Estimated by a model fitted to DFT

Formula; Method; Remark; Work of separation [J/m²]
Fm-3m Rb2Se(110)/R-3 CaSnO3(10-14); ML-predicted r2SCAN+rVV10; -; 0.89
P-6m2 MoC(10-11)/Pm-3m TmTl(110); ML-predicted r2SCAN+rVV10; -; 2.96
P6_3/mmc V2GaC(0001)/Pm-3m Ni3Ge(110); ML-predicted r2SCAN+rVV10; -; 5.21
Fm-3m PbS(111) on P-3m1 CaZn2As2(0001); ML-predicted r2SCAN+rVV10; -; 0.48
I4/mmm WSi2(110) on R-3m NaInS2(10-14); ML-predicted r2SCAN+rVV10; this method failed a lab check: work of separation; 0.99
P63/mmc Hf(0001) on Fm-3m Pt(100); ML-predicted r2SCAN+rVV10; -; 6.93
Pmmn RuB2(100)/Imm2 SrSi6N8(010); ML-predicted r2SCAN+rVV10; this method failed a lab check: work of separation; 2.92
Pm-3m TiRe(100)/P6/mmm LaGa2(10-11); ML-predicted r2SCAN+rVV10; -; 3.55
La(111)/anatase-type TiO2(101); ML-predicted r2SCAN+rVV10; this method failed a lab check: a work of adhesion's change between two substrates; 2
Pbcn W2C(101) on P42/nmc HfO2(101); ML-predicted r2SCAN+rVV10; this method failed a lab check: work of separation; 2.19
Fm-3m Co2FeAl(111)/Pm-3m LaPd3(111); ML-predicted r2SCAN+rVV10; -; 2.88
P3_121 GeO2(10-11)/Fm-3m CsH(100); ML-predicted r2SCAN+rVV10; -; 0.96